Approximate values: calculated results with some random noise added.

Entry for an amorphous Ti0.50Si0.50 contact on Si (sample 22) with P at void site 3 of the film, next to 1 Ti and 6 Si atoms: approximate HSE06 with spin–orbit coupling segregation energy E_seg from the bulk = -0.61 eV.
Note that the approximate r²SCAN (VASP, relaxed) segregation energy E_seg from the bulk for the S dopant occupying Si site 1 in layer 5 of an amorphous Ti0.62(Si,Ge)0.38 contact to Si0.5Ge0.5 (1 Ge and 3 Si nearest neighbors, sample 3) is -0.94 eV.
Turning to the In dopant occupying Si site 2 in layer 4 of an amorphous Ni0.50(Si,Ge)0.50 contact to Si0.5Ge0.5 (2 Ge and 2 Si nearest neighbors, sample 3), the approximate r²SCAN (VASP, relaxed, spin orbit: False) segregation energy E_seg from the bulk amounts to about -0.44 eV.
The entry for P for Si in plane 4 (site 1, with 4 Si as neighbours) at a contact of amorphous Ni0.50(Si,Ge)0.50 on Si0.5Ge0.5, sample 3 records the approximate r²SCAN (Ansatz, unrelaxed, k points: 2) segregation energy E_seg from the bulk as -0.52 eV.
With exchange and correlation described by approximate r²SCAN (VASP, unrelaxed), the segregation energy E_seg from the bulk for a substitutional sulfur dopant at the amorphous-Ti0.50Si0.50-on-Si contact (wide sample 3, atomic layer 1, Si site 7, neighbouring atoms: 5 Ti and 2 Si) is about -2.09 eV.
Next is the aluminum dopant replacing silicon at site 1 of atomic plane 2 (coordinated by 4 Si) at the interface between silicon and amorphous Ti0.33Si0.67, sample 2, where approximate r²SCAN (Ansatz, unrelaxed, k points: 4) puts the segregation energy E_seg from the bulk at -0.10 eV.
The approximate r²SCAN (VASP, relaxed) value of the segregation energy E_seg from the bulk for the boron dopant replacing silicon at site 4 of atomic plane 4 (coordinated by 4 Si) at the interface between silicon and amorphous Ti0.50Si0.50, sample 1 is about -0.8 eV.
